Approximate values from a learned model for real and hypothetical materials (not calculations)

ML-r²SCAN+rVV10 run on CsLaO4 [P4/nbm] finished: ab-plane effective electron mass = 0.8 m_0
ML-r2SCAN run on ordered MnCoGe0.5Si0.5 [Pmc2_1, No. 26] finished: highest plasma frequency ω_p in any direction = 3.1 eV